Estimates, from a fitted model

For each compound: ML-estimated bulk modulus [GPa]; ML-estimated hardness H [GPa]
Cr1 I3 O9: 42.3 3.4
Ba0.1Mg0.9H2SO5: 48.7 2.9
P1 Re1 (space group I41md, no. 109): 247 13
As1 Ca3 Cl6 Na3: 28.1 1.5
AlCu2Os (space group Fm-3m): 193 4.8
Cu1 Eu1 S2 (space group R-3m, no. 166): 72 2.3
CrTeI: 19.5 1.8
La2AlCoTe6: 49.0 2.4
N1 V2: 265 13
PrSmAl3 (space group Cmce): 71 3.7
F1 Sn4: 47.2 1.2
I5 O10 Te4 Y3: 33.4 2.5
Ca1 N2 O30 P6 Pb9: 54 2.2
Sn4Au3S: 78 1.8
ZrSiTe3: 28.9 1.9
O7 Ru2 Tm2: 200 15